Predictions of a model fitted to DFT for materials that may not exist (not simulated directly)

C14H15FN4O4 (P-1)
functional: ML-r2SCAN+rVV10 shifted to the HSE06 gap
direct contribution to the absorption coefficient at 589 nm: 0.0 per μm

Rb2PdIBr4Cl (C2/c)
functional: ML-r2SCAN+rVV10 shifted to the HSE06 gap
direct contribution to the absorption coefficient at 589 nm: 35.7 per μm

La2SSe2 (#12)
functional: ML-r2SCAN+rVV10 shifted to the HSE06 gap
direct contribution to the absorption coefficient at 589 nm: 0.0 per μm

F6LiSnTl (#149)
functional: ML-r2SCAN shifted to the HSE06 gap
direct contribution to the absorption coefficient at 589 nm: 0.0 per μm